Within ML-DFT (r2SCAN), hexagonal Zr$_{4}$In$_{6}$Cu$_{40}$Ag$_{9}$N$_{6}$ (P6$_{3}$/mmc, #194) is found to have a Drude plasma frequency of 2.9 eV. orthorhombic GeSn (P2$_{1}$2$_{1}$2$_{1}$, #19) was studied in ML-DFT (r2SCAN), where its Drude plasma frequency equals 1.0 eV. Within ML-DFT (r2SCAN), tetragonal Nb$_{2}$ZrCu (P4/mmm, #123) is found to have a Drude plasma frequency of 5.3 eV. Within ML-DFT (r2SCAN), monoclinic Mg$_{2}$Ag$_{6}$Ge (C2/m, #12) is found to have a Drude plasma frequency of 6.0 eV. Within ML-DFT (r2SCAN), monoclinic TaCu$_{2}$Bi$_{3}$Pt$_{18}$ (C2/m, #12) is found to have a Drude plasma frequency of 2.7 eV. Within ML-DFT (r2SCAN), CaFe15As32 (C2/m) is found to have a Drude plasma frequency of 1.1 eV. orthorhombic CaLa$_{2}$Zn (Cmcm, #63) was studied in ML-DFT (r2SCAN), where its Drude plasma frequency equals 2.2 eV. Within ML-DFT (r2SCAN), orthorhombic Y$_{3}$PtPd (Cmcm, #63) is found to have a Drude plasma frequency of 3.2 eV. Within ML-DFT (r2SCAN), ErCr2Fe4As6 (I4/mmm) is found to have a Drude plasma frequency of 2.4 eV. Within ML-DFT (r2SCAN), rhombohedral Sc$_{2}$Pd$_{3}$Hg$_{2}$ (R$\bar{3}$m, #166) is found to have a Drude plasma frequency of 4.1 eV. Within ML-DFT (r2SCAN), orthorhombic Y$_{4}$CuS$_{2}$ (Cmcm, #63) is found to have a Drude plasma frequency of 2.3 eV. hexagonal Y$_{2}$TiPt$_{3}$ (P6$_{3}$/mmc, #194) was studied in ML-DFT (r2SCAN), where its Drude plasma frequency equals 2.9 eV. Within ML-DFT (r2SCAN), tetragonal YSc$_{4}$Ru$_{5}$ (P4/mmm, #123) is found to have a Drude plasma frequency of 6.6 eV. monoclinic Ta$_{2}$Pd$_{6}$Ga (C2/m, #12) was studied in ML-DFT (r2SCAN), where its Drude plasma frequency equals 3.3 eV. orthorhombic BaCu$_{6}$Zn$_{6}$ (Immm, #71) was studied in ML-DFT (r2SCAN), where its Drude plasma frequency equals 5.0 eV. orthorhombic Ba$_{5}$SrCa$_{2}$ (Pmc2$_{1}$, #26) was studied in ML-DFT (r2SCAN), where its Drude plasma frequency equals 1.2 eV.